ML-r²SCAN on a learned potential's paths predicts that O migration by the vacancy mechanism in Li4PtGaO6 (C2) (path: the easiest) has a migration barrier of 1.11 eV.

ML-r²SCAN with hybrid band edges gives the amorphous Dy$_{0.7}$Zr$_{0.3}$O$_{1.41}$N$_{0.16}$/single-layer WS$_2$ heterojunction (remark: a learned potential made the glass; this method failed a lab check; 4f levels left out) an electron barrier of 2.76 eV.

ML-r²SCAN+rVV10, without spin-orbit coupling, over all directions predicts that MgCaSe$_2$ (P$\bar{4}$m2) has an electron effective mass of 0.31 electron masses.

ML-DFT-r2SCAN gives a (112) slab of Hf$_2$Si$_3$Ga (P4mm) a surface energy of 1.67 J/m².

ML-DFT-HSE06 predicts that Al$_7$W$_8$MoO$_{32}$ (Cm) has a formation energy of -2.38 eV per atom.

an ML model of a dielectric-dependent hybrid+SOC predicts that the BiLaO$_3$/Sr$_x$Pb$_{1-x}$HfO$_3$ (x = 0.5) heterojunction on BiSc$_{0.75}$Lu$_{0.25}$O$_3$(001) (remark: this method failed a lab check) has an electron barrier from the first layer into the second of 0.68 eV.

ML-r²SCAN+rVV10 with HSE06 band edges predicts that P63/mmc Dy(0001) on F-43m CdS(111)A (remark: this method failed a lab check; 4f levels left out) has an electron barrier of 0.07 eV.

ML-DFT-r2SCAN predicts that PrNi$_4$Ga (Cmmm) has a formation energy of -0.41 eV per atom.

an ML model of a learned potential predicts that a-Si$_{0.55}$Y$_{0.4}$Sc$_{0.05}$O$_{0.944}$N$_{0.554}$ has a density of 3.91 g/cm³.

ML-r²SCAN, with HSE06's ε∞ predicts that BaGd$_2$ZnO$_5$ (Pnma) has a static dielectric constant of 21.4.

ML-DFT-r2SCAN gives W$_2$NiCu (Cm) a bulk modulus of 259 GPa.

ML-DFT-r2SCAN gives MgPd$_4$Ga$_3$ (P4/mmm) a plasma frequency of 7.15 eV.

ML-DFT-r2SCAN predicts that Be$_4$ZnTe$_3$As$_6$Se$_3$S$_8$ (P2$_1$/m) has a shear modulus of 16.0 GPa.

ML-DFT-r2SCAN predicts that amorphous SiO2/HfO2 with an oxide layer of 75% Gd and 25% Na (remark: a learned potential made the glass; this method failed a lab check; the HfO2 is largely crystalline) has a threshold shift of -0.849 V.

ML-DFT-r2SCAN gives Sc$_3$PdPtIn$_3$ (P$\bar{6}$) a plasma frequency of 3.94 eV.

ML-DFT-r2SCAN gives PtSn/6H-SiC(0001) an interface energy of 1.35 J/m².

ML-r²SCAN+rVV10 predicts that germanium disulphide (Amm2) (remark: without LO-TO splitting) has a highest zone-center phonon of 451 cm⁻¹.

ML-DFT-r2SCAN gives amorphous Al51Sb49 oxynitride with 34% N (remark: a learned potential made the glass) a formation energy of -1.77 eV/atom.

ML-DFT-r2SCAN gives a (010) slab of Sc$_4$Ga$_{13}$FeCo$_4$Ru$_5$ (Imm2) a surface energy of 1.55 J/m².

ML-r²SCAN+rVV10 with HSE06 band edges predicts that Tl(0001) on LaPO4(010) (monazite structure) has an electron barrier of 3.06 eV.

ML-DD-RSH-CAM gives Mg on Cs's site in Cs3Mg2F7 (I4/mmm) (remark: further charges may be stable) a transition level above valence band (+1/0) of 8.55 eV.

ML-DFT-r2SCAN gives CaLa2Mg5Be4Zn2P10 (R3) an estimated band gap of 0.97 eV.

ML-r²SCAN+rVV10 predicts that the (11-20) surface of LiZn4Sb3 (R3m) has a work function of 4.39 eV.

ML-r²SCAN+D3 predicts that a-As$_{25}$Sb$_{16}$Te$_{25}$Se$_{34}$ (remark: a learned potential made the glass) has an estimated gap without tail states of 1.27 eV.